# ML estimates for materials that may not exist

We ran an ML model of a learned potential on non-crystalline Si–La–O–N (32.9 at.% Si, 4.9 at.% La, 40.4 at.% O and 21.8 at.% N) and found that its specific mass is 3.2 g/cm3.

When amorphous As22Sb4Se23Te51 is calculated with an ML model of a learned potential, the specific mass is 5.3 g/cm3.

When non-crystalline Si–Ta–Ti–O–N (21.8 at.% Si, 8.9 at.% Ta, 2.3 at.% Ti, 59.6 at.% O and 7.4 at.% N) is calculated with an ML model of a learned potential, the specific mass is 3.7 g/cm3.

When amorphous Ge38Te33S29 is calculated with an ML model of a learned potential, the specific mass is 4.3 g/cm3.